1. Ca3BiI2Cl (space group P3_121, trigonal): ML-r2SCAN+rVV10 shifted to the HSE06 gap onset of direct absorption at 1 per μm 2.12 eV
2. YCrN3 (space group C2/c), N on Cr's site: ML-r2SCAN with HSE06 band edges (remark: further charges may be stable) transition level below conduction band (0/-1) 0.95 eV
3. MgAl3GeO6(InO3) (space group Pnma, orthorhombic): ML-r2SCAN elastic constant (C44) 79.8 GPa
4. CuGaSeS (space group I212121), interstitial H, in the growth that favours it most: ML-r2SCAN with HSE06 band edges (remark: further charges may be stable) formation energy with Fermi level at valence band top (charge -1) 3.20 eV
5. CrV14O15 (space group Pmmm, orthorhombic): ML-r2SCAN lead of parallel spins over the best other order -317 meV per magnetic atom
6. CsPbF3 (100) on GaO2H (100): ML-r2SCAN+rVV10 with HSE06 band edges conduction offset (film less substrate) 0.08 eV
7. RbNaTlAs (space group R3m, rhombohedral): ML-r2SCAN+rVV10 hole density of states mass 3.22 m_e
8. LiRbEuNbO5 (space group P4/nmm, tetragonal): ML-r2SCAN shifted to the HSE06 gap birefringence at 589 nm 0.032
9. yttrium niobate (YNbO4) (space group C2/c, monoclinic), Nb_i defect, growth conditions giving the lowest defect formation energy: ML-r2SCAN with HSE06 band edges (remark: further charges may be stable) formation energy with Fermi level at valence band top (charge +1) -0.79 eV
10. V7CoNiAg2 (space group Pmm2, orthorhombic): ML-PBEsol volume 13.2 Å³/atom
11. Lu3CrN4 (space group Cmmm, orthorhombic): ML-r2SCAN net moment 0.000 μB/atom
12. Mg2RhC (space group P4/mmm, tetragonal): ML-r2SCAN+rVV10 rms Fermi velocity 6.86 ×10⁵ m/s
13. BaCa2As2 (space group P-3m1), at 300 K: ML-r2SCAN+rVV10 lattice thermal conductivity 3.7 W/(m K)
14. SrMgP3O2N5 (space group P2_1/c, monoclinic), Y_Sr defect, growth conditions giving the lowest defect formation energy: ML-r2SCAN with HSE06 band edges (remark: further charges may be stable) formation energy with Fermi level at valence band top (charge 0) 2.79 eV
15. C14H15BrN2O4 (space group P2_1, monoclinic): ML-r2SCAN+rVV10 electron density of states mass 8.4 m_e
16. Ti2IrGa (space group Cmmm, orthorhombic): ML-r2SCAN reflectance (450 nm) 50.4 %